ML-DFT-r2SCAN predicts that Th2Ni2Pd (P4/mbm) has a reflectance (650 nm) of 58.5 %.